Machine-learning estimates, not calculations

When Ba on Hf's site next to Si on O's site in baddeleyite-type HfO2 is calculated with ML-HSE06, the binding energy of the pair in charge state -3 is 0.29 eV.